# Learned estimates of DFT results for known or invented materials (not simulated directly)

ML-r²SCAN, quasi-harmonic to first order run on rhombohedral Ba2Sr2Re6O19 [R3] finished: mean linear thermal expansion coefficient at 300 K from r2SCAN = 5.3 ppm/K
ML-r²SCAN+U run on Ba2Ti5Zn7Pd7O23 [P-4] finished: direction-averaged coefficient of linear thermal expansion (CLTE) at 300 K = 5.9 ppm/K
ML-r²SCAN, quasi-harmonic to first order run on Pt2Rh3Sc4 [R-3m] finished: mean linear thermal expansion coefficient at 300 K from r2SCAN = 10.3 ppm/K
ML-DFT-r2SCAN run on rhombohedral Sr2Mn7O16 [R-3] finished: direction-averaged coefficient of linear thermal expansion (CLTE) at 300 K = 6.5 ppm/K
ML-r²SCAN+rVV10 run on Ge4TeSe3 [R3m] finished: direction-averaged coefficient of linear thermal expansion (CLTE) at 300 K = 12.5 ppm/K
ML-r²SCAN, quasi-harmonic to first order run on trigonal YIn11N12 [P3m1] finished: mean linear thermal expansion coefficient at 300 K from r2SCAN = 3.7 ppm/K
ML-r²SCAN, quasi-harmonic to first order run on cubic Rh3V2WC [Fd-3m] finished: mean linear thermal expansion coefficient at 300 K from r2SCAN = 7.3 ppm/K
ML-r²SCAN, quasi-harmonic to first order run on monoclinic Sr6GaN [C2/m] finished: mean linear thermal expansion coefficient at 300 K from r2SCAN = 16.7 ppm/K
ML-r²SCAN, quasi-harmonic to first order run on triclinic TaSb3O10 [P1] finished: mean linear thermal expansion coefficient at 300 K from r2SCAN = 3.8 ppm/K
ML-DFT-r2SCAN run on rhombohedral Ni2As2P2C6O13 [R-3c] finished: direction-averaged coefficient of linear thermal expansion (CLTE) at 300 K = 10.9 ppm/K
ML-DFT-r2SCAN run on tetragonal SrNi2Ga2 [I4/mmm] finished: direction-averaged coefficient of linear thermal expansion (CLTE) at 300 K = 15.2 ppm/K
ML-r²SCAN+rVV10, quasi-harmonic to first order run on orthorhombic CaN4 [Immm] finished: mean linear thermal expansion coefficient at 300 K from r2SCAN = 24.7 ppm/K
ML-r²SCAN, quasi-harmonic to first order run on hexagonal ScTiGe4 [P63/mmc] finished: mean linear thermal expansion coefficient at 300 K from r2SCAN = 12.4 ppm/K
ML-r²SCAN+rVV10 run on triclinic LaIn4As2P3 [P1] finished: direction-averaged coefficient of linear thermal expansion (CLTE) at 300 K = 5.6 ppm/K
ML-r²SCAN, quasi-harmonic to first order run on Dy6Mg23Bi [Fm-3m] finished: mean linear thermal expansion coefficient at 300 K from r2SCAN = 16.2 ppm/K
ML-DFT-r2SCAN run on tetragonal Mo3S [P42/nbc] finished: direction-averaged coefficient of linear thermal expansion (CLTE) at 300 K = 10.4 ppm/K